Ta18Ru7(114) (#139); ML-r2SCAN meta-GGA; surface energy σ: 2.87 J/m2
RbCd(NO2)3 (R3); ML-r2SCAN meta-GGA; enthalpy of formation: -0.71 eV per atom